A fitted model's guesses for possibly hypothetical materials (not calculations)

Calculations on Al10H6S2O6Cl2 in #11 with ML-r2SCAN+rVV10 shifted to the HSE06 gap yield a photovoltaic efficiency limit of a 0.5 μm film from direct optical transitions of 3.9 %. With ML-r2SCAN shifted to the HSE06 gap, we obtain for Na2O2 in P63/mmc a photovoltaic efficiency limit of a 0.5 μm film from direct optical transitions of 0.3 %. Calculations on K2BeEuSb2 in #115 with ML-r2SCAN+rVV10 shifted to the HSE06 gap yield a photovoltaic efficiency limit of a 0.5 μm film from direct optical transitions of 27.0 %. Calculations on AgAlBr3Cl in P1 with ML-r2SCAN shifted to the HSE06 gap + SOC yield a photovoltaic efficiency limit of a 0.5 μm film from direct optical transitions of 0.0 %. Calculations on SrGeSe2 in #14 with ML-r2SCAN+rVV10 shifted to the HSE06 gap yield a photovoltaic efficiency limit of a 0.5 μm film from direct optical transitions of 22.6 %. With ML-r2SCAN shifted to the HSE06 gap, we obtain for CaB12C2 in #74 a photovoltaic efficiency limit of a 0.5 μm film from direct optical transitions of 1.8 %. Calculations on Rb2ScAcS4 in #10 with ML-r2SCAN+rVV10 shifted to the HSE06 gap yield a photovoltaic efficiency limit of a 0.5 μm film from direct optical transitions of 1.7 %. Calculations on Na2CoWO6 in #9 with ML-r2SCAN+U shifted to the HSE06 gap yield a photovoltaic efficiency limit of a 0.5 μm film from direct optical transitions of 11.8 %. Calculations on LaMnF6 in C2/c with ML-r2SCAN+U shifted to the HSE06 gap yield a photovoltaic efficiency limit of a 0.5 μm film from direct optical transitions of 0.2 %. Calculations on SmRhSe3 in #62 with ML-r2SCAN shifted to the HSE06 gap yield a photovoltaic efficiency limit of a 0.5 μm film from direct optical transitions of 20.5 %. Calculations on MgAlSe2 in #8 with ML-r2SCAN+rVV10 shifted to the HSE06 gap yield a photovoltaic efficiency limit of a 0.5 μm film from direct optical transitions of 8.5 %. Calculations on Cs7KTl4In4Te16 in #121 with ML-r2SCAN+rVV10 shifted to the HSE06 gap yield a photovoltaic efficiency limit of a 0.5 μm film from direct optical transitions of 25.6 %. Calculations on LaNp3Ag3Au3Se11 in #2 with ML-r2SCAN+rVV10 shifted to the HSE06 gap yield a photovoltaic efficiency limit of a 0.5 μm film from direct optical transitions of 28.1 %. With ML-r2SCAN shifted to the HSE06 gap, we obtain for PtGa2GeN4 in I-42m a photovoltaic efficiency limit of a 0.5 μm film from direct optical transitions of 19.6 %. Calculations on Ba2NAt in R-3m with ML-r2SCAN+rVV10 shifted to the HSE06 gap yield a photovoltaic efficiency limit of a 0.5 μm film from direct optical transitions of 15.4 %. Calculations on LiPu8Tl7Se20 in #8 with ML-r2SCAN+rVV10 shifted to the HSE06 gap yield a photovoltaic efficiency limit of a 0.5 μm film from direct optical transitions of 21.0 %.